# Estimates from a network trained on simulations for real and hypothetical materials

formula  space group  theory  ε$_{2}$^inter(5 eV)
ScCoZr  P$\bar{6}$2m, No. 189  ML-DFT-r2SCAN  8.0